Surrogate-model predictions for possibly hypothetical materials (not simulated directly)

orthorhombic La-Pd-Au compound La$_{4}$Pd$_{3}$Au in Pmm2, neutral palladium vacancy (V$_\text{Pd}$), Pd-rich by ML-r2SCAN → formation energy E$_{f}$ 1.93 eV
C8H20N6S2 in Cc by ML-r2SCAN+rVV10 → formation energy from the elements -0.14 eV/atom
Y$_{0.6}$Al$_{0.4}$O$_{1.5}$/3C-SiC by ML-r2SCAN with hybrid band edges (remark: a learned potential made the glass; this method failed a lab check) → conduction band offset (Y$_{0.6}$Al$_{0.4}$O$_{1.5}$ minus 3C-SiC) 2.86 eV
monoclinic Tl$_{3}$Cr$_{2}$Ge$_{3}$IrS$_{9}$ in Pc by ML-r2SCAN → hole effective mass m$_{h}$* 2.22 mₑ
cubic copper tantalum niobium selenide (Cu$_{6}$TaNbSe$_{8}$) in F$\bar{4}$3m, tungsten on the tantalum site (W$_\text{Ta}$) by ML-HSE06 (remark: further charges may be stable) → transition level ε(+1/0) measured from the VBM 1.39 eV
tetragonal Mn$_{2}$ZnSi$_{5}$Pd$_{10}$ in P$\bar{4}$m2 by ML-r2SCAN → formation energy from the elements -0.54 eV/atom
triclinic Cs$_{2}$(C$_{6}$HO$_{4}$Br$_{2}$)$_{2}$(C$_{6}$H$_{2}$O$_{4}$Br$_{2}$)·6H$_{2}$O in P$\bar{1}$ by ML-r2SCAN+rVV10 → formation energy from the elements -0.72 eV/atom
rhombohedral aluminum indium sulfide (AlIn$_{2}$S$_{4}$) in R$\bar{3}$m, (0001) slab by ML-r2SCAN+rVV10 → vacuum work function 4.72 eV
orthorhombic titanium hafnium sulfide (Ti$_{2}$Hf$_{3}$S$_{10}$) in Cmm2 by ML-r2SCAN → m$_{e}$* 1.09 mₑ
MgS0.5Se0.5/In0.5625Al0.4375As0.5625P0.4375 on GaAs(110) by ML-HSE06+SOC (remark: this method failed a lab check) → CBO (In$_{0.5625}$Al$_{0.4375}$As$_{0.5625}$P$_{0.4375}$ − MgS$_{0.5}$Se$_{0.5}$) -0.28 eV
Sr2CoMoO6 in P21/c by ML-r2SCAN+U → m$_{e}$* 2.59 mₑ
amorphous BN:H (72 at.% B, 24 at.% N and 4 at.% H, 3.092 g/cc) by ML-r2SCAN+rVV10 (remark: a learned potential made the glass) → Young modulus 607 GPa
monoclinic Zr-Co-Zn compound Zr$_{8}$Co$_{2}$Zn in C2/m by ML-r2SCAN → estimated band gap 0.00 eV
cubic Cr in Im$\bar{3}$m, dilute Al dopant by ML-r2SCAN → impurity solution energy relative to its pure element -0.40 eV
cubic TiN(100)/zircon-type HfSiO$_{4}$(101) by ML-r2SCAN+rVV10 (remark: this method failed a lab check) → work of separation 1.30 J/m²
amorphous Al$_{33.5}$Mg$_{5.2}$Ba$_{4.8}$O$_{49.2}$N$_{7.3}$ by ML-r2SCAN+rVV10 (remark: a learned potential made the glass) → mass density ρ$_{m}$ 3.44 g/cm3